{"compound": "Fe8ScLa7O24", "space_group": "Pnma", "method": "ML-r2SCAN+U", "bulk modulus [GPa]": 177}